Calculated results with some random noise added

We ran approximate hybrid DFT (HSE06) on the Zn_Al–Ge_Al center in corundum (Al2O3) and found that its E(2+/+) - E_VBM is -0.06 eV.
We ran approximate hybrid DFT (HSE06) on the Si_Hf–Mg_Hf center in o-HfO2 (Pca2_1) and found that its E(2-/3-) - E_VBM is 4.52 eV.
When the Y_Zr–Y_Hf center in ordered Hf0.5Zr0.5O2 (Pc) (an ordered alloy) is calculated with approximate hybrid DFT (HSE06), the E(0/2-) - E_VBM is 0.47 eV.